Estimates, from a fitted model

For each compound: ML-estimated characteristic Debye temperature [K]; ML-estimated bulk modulus [GPa]; ML-estimated room-temperature thermal conductivity [W m⁻¹ K⁻¹]; ML-estimated hardness [GPa]; ML-estimated linear thermal expansion coefficient [ppm/K]
Mo6Ni6Sn: 402, 240, 8, 9.1, 9
Ge6SbRu6: 368, 170, 5.7, 9.6, 10
MgAl2GeH4O8: 713, 110, 3.4, 7.1, 9
Cu2.8Ag0.2SbSe4: 232, 62, 1.9, 1.82, 10
Ce3Cu6Ge4: 295, 90, 9, 4.75, 15
SrCu2SnSe4: 218, 43, 0.9, 2.01, 13
CrSe4: 190, 25, 2.3, 1.60, 17
CsTa18Ni2Se2S3: 266, 160, 2.0, 7.7, 9
Pr2Fe2H: 224, 63, 3.6, 3.56, 12
NdP2: 345, 76, 2.5, 6.2, 11
hexagonal SrSi5 (P6/mmm): 440, 79, 11, 6.0, 11
Ba4InGe3BiSe13: 191, 33, 0.44, 2.05, 14
PRh3: 336, 240, 16, 6.0, 10
PrOCo: 294, 110, 5.1, 7.4, 10
LuMgCr4: 347, 100, 6.6, 5.2, 11
DyP2Cu: 321, 110, 24, 4.59, 13
YbGa3: 260, 70, 30, 2.32, 19
GeZnS3: 271, 35, 2.5, 3.29, 10
Sc2AlAs2Ir5: 295, 210, 7.4, 8.9, 10
C2Ti2Ir: 487, 250, 19, 10.8, 8
monoclinic Ce3Fe2Zn3 (C2/m): 202, 63, 5.4, 3.03, 14
tetragonal PtZn1.86P1.92Si0.08 (I4/mmm): 293, 120, 13, 5.1, 13
Mn0.8Zn0.2: 401, 100, 14, 4.98, 16
ZnTe2: 210, 47, 1.5, 1.82, 16